Estimated by a model fitted to DFT

P63/mmc Zn(0001) on I4/mmm Ba4Sb2O(001) | ML-estimated r2SCAN+rVV10 (remark: this method failed a lab check: work of separation) | work of separation: 0.95 J/m²
I4/mcm CuAl2(110) grown on P-3m1 Sc2C(01-11) | ML-estimated r2SCAN+rVV10 | work of separation: 2.24 J/m²
Fm-3m Rh(111) on R-3m GeSb2Te4(0001) | ML-estimated r2SCAN+rVV10 (remark: this method failed a lab check: work of separation) | work of separation: 1.9 J/m²
P6_422 TaSi2(10-10) grown on Cmcm YGe3(010) | ML-estimated r2SCAN+rVV10 | work of separation: 2.98 J/m²
Pm-3m LaB6(111) grown on Pnma SrCaSi(101) | ML-estimated r2SCAN+rVV10 (remark: this method failed a lab check: work of separation) | work of separation: 1.29 J/m²
film of Ni(001) on Mo2N(100) | ML-estimated r2SCAN+rVV10 (remark: this method has passed no lab check, and failed one on pairs that react) | work of separation: 3.86 J/m²
Mo(110) on WO3(010) (monoclinic tungsten trioxide structure) | ML-estimated r2SCAN+rVV10 (remark: this method failed a lab check: a work of adhesion's change between two substrates) | work of separation: 1.95 J/m²
P-31m Ta2N(11-2-1) grown on P4/mmm CoPt(101) | ML-estimated r2SCAN+rVV10 | work of separation: 4.19 J/m²
Pm-3m PrCd(111) on Fm-3m LaBi(100) | ML-estimated r2SCAN+rVV10 | work of separation: 1.28 J/m²
P63mc MoN(11-20) on P2/c GdTaO4(001) | ML-estimated r2SCAN+rVV10 (remark: this method failed a lab check: work of separation) | work of separation: 2.66 J/m²
P-4m2 AlInAs2(112) [zincblende (110)] grown on Pnma SrZrO3(001) | ML-estimated r2SCAN+rVV10 | work of separation: 1.51 J/m²
P63/mmc Ta2GaC(0001) on P-31m Ta2N(11-2-1) | ML-estimated r2SCAN+rVV10 | work of separation: 5.18 J/m²
Fd-3m ZrW2(110) grown on Pm-3m VTc(110) | ML-estimated r2SCAN+rVV10 | work of separation: 5.28 J/m²
Fm-3m Al(111) on Pbam PbZrO3(011) | ML-estimated r2SCAN+rVV10 (remark: this method failed a lab check: work of separation) | work of separation: 1.28 J/m²
Pm-3m BaMoO3(100) grown on Fm-3m Ag(111) | ML-estimated r2SCAN+rVV10 | work of separation: 1.28 J/m²
Fd-3m HfMo2(111) on Fd-3m TiW(100) [bcc (100)] | ML-estimated r2SCAN+rVV10 | work of separation: 4.85 J/m²
Pnma CoB(110) grown on Pm-3m SrZrO3(100) | ML-estimated r2SCAN+rVV10 (remark: this method failed a lab check: work of separation) | work of separation: 2.12 J/m²
I-42d ZnSiAs2(110) on C2/m Zn2V2O7(021) | ML-estimated r2SCAN+rVV10 | work of separation: 0.88 J/m²
P-6m2 LiPd(10-10) grown on P2_12_12_1 BaSiO3(001) | ML-estimated r2SCAN+rVV10 (remark: this method failed a lab check: work of separation) | work of separation: 0.88 J/m²
R-3c GaF3(10-14) on R-3m B(11-20) | ML-estimated r2SCAN+rVV10 | work of separation: 3.23 J/m²
P63/mmc Ru(10-10) on P63/mmc Tc(10-10) | ML-estimated r2SCAN+rVV10 | work of separation: 6.62 J/m²
film of CuAu(101) on TiAl-ended Ti3AlC(111) | ML-estimated r2SCAN+rVV10 (remark: this method has passed no lab check, and failed one on pairs that react) | work of separation: 3.61 J/m²
Fm-3m Ag(111) on Pnma IrSi(101) | ML-estimated r2SCAN+rVV10 | work of separation: 2.32 J/m²
Pm-3m ErMg(100) on P63mc ZnO(10-10) | ML-estimated r2SCAN+rVV10 (remark: this method failed a lab check: work of separation) | work of separation: 2.97 J/m²